TiIr3 on ZnO(0001); ML-r2SCAN with HSE06 band edges (remark: this method failed a lab check); n-type Schottky barrier height -0.6 eV
ErPt3/Si(110) metal-semiconductor junction; ML-r2SCAN with HSE06 band edges (remark: this method failed a lab check; 4f levels left out); n-type Schottky barrier height 0.6 eV
ScPt/6H-SiC(000-1) metal-semiconductor junction; ML-r2SCAN with HSE06 band edges (remark: this method failed a lab check); n-type Schottky barrier height 1.5 eV
NbPd3 on SiGe(001); ML-r2SCAN with HSE06 band edges (remark: this method failed a lab check); n-type Schottky barrier height 0.7 eV
Y5Si3/BAs(001) metal-semiconductor junction; ML-r2SCAN with HSE06 band edges (remark: this method failed a lab check); n-type Schottky barrier height 1.0 eV
FeZn13/4H-SiC(0001) metal-semiconductor junction; ML-r2SCAN with HSE06 band edges (remark: this method failed a lab check); n-type Schottky barrier height 1.4 eV
Y3Ge5/4H-SiC(0001) metal-semiconductor junction; ML-r2SCAN with HSE06 band edges (remark: this method failed a lab check); n-type Schottky barrier height 1.2 eV
Hf5Si3 on β-Ga2O3(100); ML-r2SCAN with HSE06 band edges (remark: this method failed a lab check); n-type Schottky barrier height 0.1 eV
ZrRu/c-BN(110) metal-semiconductor junction; ML-r2SCAN with HSE06 band edges (remark: this method failed a lab check); n-type Schottky barrier height 2.9 eV
MoPt2Si3/Si(110) metal-semiconductor junction, with interfacial Al; ML-r2SCAN with HSE06 band edges (remark: this method failed a lab check); n-type Schottky barrier height 0.7 eV
TaSi2/ZnO(10-10) metal-semiconductor junction; ML-r2SCAN with HSE06 band edges (remark: this method failed a lab check); n-type Schottky barrier height -0.2 eV
YIn3/H-terminated diamond(110) metal-semiconductor junction; ML-r2SCAN with HSE06 band edges (remark: this method failed a lab check); n-type Schottky barrier height 4.8 eV